Surrogate-model predictions for possibly hypothetical materials (not simulated directly):

Task: estimate the ML model of a dielectric-dependent hybrid with spin–orbit coupling result for SrZrO3/SrZr0.5Sn0.5O3 on SrZrO3(001) (remark: this method failed a lab check).
Answer: electron barrier from the first layer into the second 0.58 eV

Task: estimate the ML-HSE06 with spin–orbit coupling result for In0.625Ga0.375As/In0.5625Al0.4375As on In0.375Ga0.625As(001) (remark: this method failed a lab check).
Answer: hole barrier from the first layer into the second 0.26 eV

Task: estimate the ML-r2SCAN result for Zr2Co6B (Fm-3m, #225).
Answer: plasma frequency 2.72 eV

Task: estimate the ML-r2SCAN result for ScRh4CuGa2 (P4/mmm, #123).
Answer: plasma frequency 3.85 eV

Task: estimate the ML-r2SCAN result for MnAm2N3 (Immm).
Answer: estimated band gap 0.00 eV

Task: estimate the ML-r2SCAN result for CuNiGaS3 (C222_1, #20).
Answer: electronic permittivity 11.2

Task: estimate the ML-r2SCAN+rVV10 with HSE06 band edges result for the Cu(111)/BaF2(111) (fluorite structure) interface.
Answer: electron barrier 3.59 eV

Task: estimate the ML-HSE06 with spin–orbit coupling result for the In0.1875Ga0.8125As0.625Sb0.375–AlxGa1−xAs (x = 0.5625) heterointerface, pseudomorphic on InP(110) (remark: this method failed a lab check).
Answer: hole barrier from the first layer into the second 0.54 eV

Task: estimate the ML-r2SCAN result for ScTi2S4 (R-3, #148) (remark: without LO-TO splitting).
Answer: top optical phonon 376 cm-1

Task: estimate the ML-r2SCAN+U result for CdNiF4 (Cmmm, #65).
Answer: mean electron mass 0.47 m_e

Q: What does ML-r2SCAN+rVV10 give for LiAl2PS2 (I-4m2, #119)?
A: The shear modulus is 31.0 GPa.

Task: estimate the ML-HSE06 with spin–orbit coupling result for the In0.25Ga0.75As0.25Sb0.75–In0.5Ga0.5As0.5Sb0.5 heterointerface, pseudomorphic on InAs0.6875Sb0.3125(001) (remark: this method failed a lab check).
Answer: hole barrier from the first layer into the second 0.14 eV